Output of a DFT surrogate for materials that may not exist (not simulated directly).

ML-r2SCAN+rVV10 predicts that the ScOBr bilayer (remark: this method failed a lab check) has an interfacial work of separation of 0.213 J/m^2. ML-r2SCAN+rVV10 predicts that bilayer Mo6CuBr6 (remark: this method failed a lab check) has an interfacial work of separation of 0.267 J/m^2. ML-r2SCAN+rVV10 gives the Zr2PdSe6 bilayer (remark: this method failed a lab check) an interfacial work of separation of 0.326 J/m^2. ML-r2SCAN+rVV10 gives bilayer MnAuTe4 (remark: this method failed a lab check) an interfacial work of separation of 0.450 J/m^2. ML-r2SCAN+rVV10 predicts that the TaTiS4 bilayer (remark: this method failed a lab check) has an interfacial work of separation of 0.339 J/m^2. ML-r2SCAN+rVV10 predicts that the TiNbS4 bilayer (remark: this method failed a lab check) has an interfacial work of separation of 0.349 J/m^2. ML-r2SCAN+rVV10 gives bilayer RhSe (remark: this method failed a lab check) an interfacial work of separation of 0.541 J/m^2. ML-r2SCAN+rVV10 gives bilayer AlSiTe3 (remark: this method failed a lab check) an interfacial work of separation of 0.246 J/m^2. ML-r2SCAN+rVV10 predicts that the Be3In2S6 bilayer (remark: this method failed a lab check) has an interfacial work of separation of 0.407 J/m^2. ML-r2SCAN+rVV10 predicts that the NbSe4I bilayer (remark: this method failed a lab check) has an interfacial work of separation of 0.269 J/m^2. ML-r2SCAN+rVV10 gives the MoAg2Se4 bilayer (remark: this method failed a lab check) an interfacial work of separation of 0.290 J/m^2. ML-r2SCAN+rVV10 gives the AlTe bilayer (remark: this method failed a lab check) an interfacial work of separation of 0.215 J/m^2. ML-r2SCAN+rVV10 gives the NbPtS5 bilayer (remark: this method failed a lab check) an interfacial work of separation of 0.339 J/m^2. ML-r2SCAN+rVV10 predicts that the Tl2S5 bilayer (remark: this method failed a lab check) has an interfacial work of separation of 0.365 J/m^2. ML-r2SCAN+rVV10 predicts that bilayer MnAs2F12 (remark: this method failed a lab check) has an interfacial work of separation of 0.243 J/m^2. ML-r2SCAN+rVV10 gives the PdO2 bilayer (remark: this method failed a lab check) an interfacial work of separation of 0.384 J/m^2. ML-r2SCAN+rVV10 gives bilayer Pt2TlSe3 (remark: this method failed a lab check) an interfacial work of separation of 0.478 J/m^2. ML-r2SCAN+rVV10 predicts that the SbS2 bilayer (remark: this method failed a lab check) has an interfacial work of separation of 0.318 J/m^2. ML-r2SCAN+rVV10 predicts that the MnS bilayer (remark: this method failed a lab check) has an interfacial work of separation of 0.381 J/m^2. ML-r2SCAN+rVV10 predicts that the NiPS3 bilayer (remark: this method failed a lab check) has an interfacial work of separation of 0.276 J/m^2. ML-r2SCAN+rVV10 predicts that the SnTe bilayer (remark: this method failed a lab check) has an interfacial work of separation of 0.387 J/m^2. ML-r2SCAN+rVV10 gives the CaCl2(F2O)2 bilayer (remark: this method failed a lab check) an interfacial work of separation of 0.279 J/m^2. ML-r2SCAN+rVV10 predicts that bilayer HgPSe3 (remark: this method failed a lab check) has an interfacial work of separation of 0.272 J/m^2. ML-r2SCAN+rVV10 gives the CrSBr bilayer (remark: this method failed a lab check) an interfacial work of separation of 0.239 J/m^2. ML-r2SCAN+rVV10 gives the RhHfS4 bilayer (remark: this method failed a lab check) an interfacial work of separation of 0.353 J/m^2. ML-r2SCAN+rVV10 gives the Ti2PTe2 bilayer (remark: this method failed a lab check) an interfacial work of separation of 0.371 J/m^2. ML-r2SCAN+rVV10 gives the CaI2 bilayer (remark: this method failed a lab check) an interfacial work of separation of 0.163 J/m^2. ML-r2SCAN+rVV10 gives the FeTcTe4 bilayer (remark: this method failed a lab check) an interfacial work of separation of 0.360 J/m^2. ML-r2SCAN+rVV10 gives the ScSnTe3 bilayer (remark: this method failed a lab check) an interfacial work of separation of 0.300 J/m^2. ML-r2SCAN+rVV10 gives the MoCdSeO6 bilayer (remark: this method failed a lab check) an interfacial work of separation of 0.509 J/m^2. ML-r2SCAN+rVV10 gives bilayer YTe3 (remark: this method failed a lab check) an interfacial work of separation of 0.380 J/m^2.